Estimates, from a fitted model

# ML-estimated heat of formation [eV/atom]; ML-estimated total thermal conductivity [W m⁻¹ K⁻¹]; ML-estimated bulk modulus K [GPa]; ML-estimated highest zone-center phonon frequency [cm⁻¹]
Y5In4 | -0.58 2.51 62 182
FeH4(FO)2 | -1.53 2.08 36.7 2748
CdSiF6 | -3.12 3.08 19.2 740
Sn4.0953Ga0.1267Ge | -0.01 15.0 51 195
Cr3N2 [Pnma] | -0.53 13.2 269 633
MgAl | -0.03 124 52 298
Ni2PPt [Cmcm] | -0.50 12.9 208 421
LiO4Tc | -1.70 2.77 28.4 940
PbAu2O3F2 | -0.83 1.88 75 661
RbBCl4 | -1.60 0.89 9.5 750
LaMg5CoPO10 | -2.97 2.78 134 932
Br2O5 | 0.03 2.19 17.1 895
Pd5Ge2 | -0.51 16.9 166 247
Mn0.08Fe11.92N5 | -0.08 6.2 170 667
Sm3V7Si2 | -0.32 4.70 98 365
Ce2ZnPtAu2 | -0.81 7.5 90 177
C6Mo23 | -0.08 29.9 301 583
Li2SO3 | -2.01 2.47 37.4 1053
Ge3Ni7 | -0.29 15.9 181 301
P3Os2 | -0.50 19.1 230 535
Au2Se3 | 0.00 1.28 32.3 228
SrHN | -0.76 3.45 51 3263
CaFe6 | 0.03 21.6 102 329
PrFO | -4.16 4.90 122 439
GdV4H3O13 | -2.31 2.00 53 1706
Zr3S8 | -1.66 5.2 45.4 507
SbH4FO4 | -1.34 2.27 32.5 3334
Hf0.96Ti0.04N0.56 | -1.49 15.0 200 548
CoClO4 | -0.53 2.48 43.5 1170
Pr2Pd2O5 | -2.39 3.58 145 586
LuH13C9N9 | -0.05 3.09 14.4 3360
ClO2 | 0.02 2.91 10.0 1111